Neural-network predictions for possibly hypothetical materials:

[ML-r2SCAN+rVV10] monoclinic CsTlBeBr4 (#11): estimated band gap = 4.4 eV
[ML-HSE06] monoclinic Hg2Sn3S8 (#12): estimated band gap = 1.5 eV
[ML-r2SCANh] monoclinic LiCa2BiTi4O12 (#6): ε(0) = 62
[ML-HSE06 with spin–orbit coupling] InxGa1−xP (x = 0.5)/InxAl1−xAs (x = 0.8125) interface, strained to GaAs (001) (remark: this method failed a lab check): valence band discontinuity ΔEv (positive if higher in In0.5Ga0.5P) = -0.6 eV
[ML-r2SCAN] CoCaTiB glass (atomic ratio Co:Ca:Ti:B = 32:22:8:38) (remark: a learned potential made the glass): density = 4.2 g/cm^3
[ML-r2SCAN+rVV10] triclinic Mg5In10Se5S9O6 (#1): isotropic average of the lattice thermal conductivity tensor at 300 K without isotopic disorder (phonon Boltzmann equation, r2SCAN meta-GGA) = 3.1 W/(m·K)
[ML-r2SCAN] orthorhombic Li2MnSiSe4 (#31), T = 300 K: isotopically pure κph = 5 W/(m·K)
[ML-HSE06+D3] cubic potassium hexachlorohafnate (K2HfCl6) (#225): estimated band gap = 5.3 eV
[ML-r2SCAN] diamond(111)–Ga interface: interfacial energy = 3.1 J m⁻²
[ML-r2SCAN] Mn2Fe3Co3S12 (P2/m): ΔHf = -0.6 eV/atom
[ML-r2SCAN] monoclinic Ra(BF4)F (#4), (11-1) surface: E_surf = 0.3 J m⁻²
[ML-r2SCAN0] LuSc2InO6 (P-1) (remark: without LO-TO splitting): maximum zone-center phonon frequency (no LO-TO splitting) = 687 cm^-1